These calculated values have been blurred a little, so none is exact.

Applied to Zr-site Si paired with the H interstitial in baddeleyite (zirconium oxide), approximate r²SCAN gives the E(+/-) - E_VBM as 2.2 eV.
This section concerns diffusion of interstitial Ni in aluminium nitride (charge state +2, unpaired electrons: 2), whose ΔE_m for migration in the (0 0 1) plane in approximate r²SCAN is 1.86 eV.
Going by approximate r²SCAN, the pair binding energy ((C_O-Zr_Hf)^{+} from C_O^{+} + Zr_Hf^{0}, positive means attraction) for O-site C paired with Hf-site Zr in o-hafnium dioxide (Pca21, No. 29) should be 0.0 eV.
We consider a Σ3(111) grain boundary in Co with a vacancy at the compressed site (6-fold supercell), for which the approximate r²SCAN average segregation energy per defect is about 0.23 eV.
With exchange and correlation described by approximate HSE06, the pair binding energy (neutral defects, positive means attraction) for O-site F paired with O-site F in rutile (titania) (remark: sensitive to the host's soft mode) is 0.25 eV.
[approximate HSE06] The E(+/0) - E_VBM for substitutional Au paired with substitutional P in elemental silicon is -0.15 eV.
The conduction band offset ΔE_c (positive if lower in In0.625Al0.375P) for the Al0.375In0.625P–In0.5625Al0.0625Ga0.375P heterointerface on a (001) AlAs0.625Sb0.375 substrate, according to approximate HSE06+SOC, is about -0.33 eV.
The average segregation energy per defect obtained with approximate HSE06 (Ansatz, on a learned potential's structure, mesh ang: 24) for a Σ27(115) iridium grain boundary (second variant) with hydrogen replacing the host atom at the small-volume site is -0.1 eV.
Property: E(4+/3+) - E_VBM; system: O-site N paired with O-site N in m-zirconium oxide; approximate HSE06 value: about 1.68 eV.
Approximate HSE06 | Sn substituting for Ge or Si at the Ge/Si(001) heterointerface (1.69×10¹⁴ per cm²) | segregation energy from bulk Ge | about 0.0 eV
The approximate r2SCAN+rVV10 with HSE06 band edges prediction for the p-SBH of orthorhombic AuSn4(001) on tetragonal InGaP2(100) [zincblende (110)] (remark: this method failed a lab check: a barrier's change between two metals on one substrate) is about 0.5 eV.
Checked the approximate r2SCAN+rVV10 with HSE06 band edges conduction band offset ΔE_c (positive if lower in CdCN2) for rhombohedral Al2O3(01-12)/rhombohedral CdCN2(01-12) and got about 3.00 eV.
